Task: estimate the ML-r²SCAN result for RhPSe (space group P21/c).
Answer: reflectivity below the band gap 0.386

Q: What does ML-r2SCAN and r2SCAN+rVV10 give for K3As (space group P63/mmc)?
A: The reflectivity below the band gap is 0.180.

Q: What does ML-r²SCAN give for CCu2GeHo6O14 (space group P21/m)?
A: The reflectivity below the band gap is 0.120.

Task: estimate the ML-r²SCAN result for O5TiY2 (space group P21/c).
Answer: reflectivity below the band gap 0.108

Task: estimate the ML-HSE06 result for KNa4Cl5 (space group R-3m).
Answer: reflectivity below the band gap 0.0460

Task: estimate the ML-r2SCAN+U and HSE06 result for CaCrNbO6Pb (space group Pc).
Answer: reflectivity below the band gap 0.165

Q: What does ML-r²SCAN give for Cd2Li3O6Sb (space group C2/m)?
A: The reflectivity below the band gap is 0.104.

Q: What does ML-r2SCAN+U and HSE06 give for NaYZr3O8 (space group P3m1)?
A: The reflectivity below the band gap is 0.105.

Q: What does ML-r2SCAN and r2SCAN+rVV10 give for As5Cd4NaZn (space group P4/mnc)?
A: The reflectivity below the band gap is 0.328.

Q: What does ML-HSE06 give for NbOF3 (niobium oxytrifluoride) (space group Cmcm)?
A: The reflectivity below the band gap is 0.085.

Task: estimate the ML-HSE06 result for Cu3LaS3 (space group P-31m).
Answer: reflectivity below the band gap 0.217

Task: estimate the ML-r²SCAN result for Ge23O48Si (space group C2).
Answer: reflectivity below the band gap 0.070

Q: What does ML-r2SCAN and PBEsol+U give for Mo2OSSe6W2 (space group P21/c)?
A: The reflectivity below the band gap is 0.322.

Q: What does ML-r²SCAN give for SrSi6N8 (space group Imm2)?
A: The reflectivity below the band gap is 0.125.

Task: estimate the ML-r²SCAN result for HoTaO4 (holmium tantalate) (space group Pnc2).
Answer: reflectivity below the band gap 0.126

Task: estimate the ML-r²SCAN result for Cd2CuGaS4 (space group I-42m).
Answer: reflectivity below the band gap 0.192

Task: estimate the ML-r2SCAN+U and HSE06 result for BaCo3Fe3O12Ti (space group R3).
Answer: reflectivity below the band gap 0.175

Task: estimate the ML-HSE06 result for C2Ho2O7 (space group Fd-3m).
Answer: reflectivity below the band gap 0.078

Task: estimate the ML-HSE06 result for Ge9O10 (space group P-1).
Answer: reflectivity below the band gap 0.145

Task: estimate the ML-r2SCAN+U and HSE06 result for Ca2MoNbO6 (space group P21/c).
Answer: reflectivity below the band gap 0.159

Q: What does ML-r²SCAN give for o-B12C2Mg?
A: The reflectivity below the band gap is 0.215.

Q: What does ML-r2SCAN and r2SCAN+rVV10 give for Ba6Cs6Fe2O12Sr (space group P-1)?
A: The reflectivity below the band gap is 0.109.

Task: estimate the ML-r2SCAN and HSE06 result for Mg2NiO8Os2Zn (space group I-4).
Answer: reflectivity below the band gap 0.149

Q: What does ML-r2SCAN+U and HSE06 give for CaCo2Mn4O12 (space group C2)?
A: The reflectivity below the band gap is 0.152.

Task: estimate the ML-HSE06 result for RbZr2NpS2O12 (space group P-1).
Answer: reflectivity below the band gap 0.069

Q: What does ML-HSE06 give for Al4Hf4O21Sb4Te3 (space group P42nm)?
A: The reflectivity below the band gap is 0.131.

Task: estimate the ML-r2SCAN+U and HSE06 result for O6SbVW (space group P42nm).
Answer: reflectivity below the band gap 0.185

Task: estimate the ML-r2SCAN+U and HSE06 result for CaCu2O4 (space group Pbcm).
Answer: reflectivity below the band gap 0.176

Task: estimate the ML-r2SCAN and HSE06 result for CuZnSnO4 (space group Imma).
Answer: reflectivity below the band gap 0.111

Task: estimate the ML-HSE06 result for PtFeO(BO3) (space group Pnma).
Answer: reflectivity below the band gap 0.161

Q: What does ML-HSE06 give for O5Sr3Zn2 (space group C2)?
A: The reflectivity below the band gap is 0.092.

Task: estimate the ML-r²SCAN result for NaSbF4 (sodium tetrafluoroantimonate) (space group P4/mmm).
Answer: reflectivity below the band gap 0.0570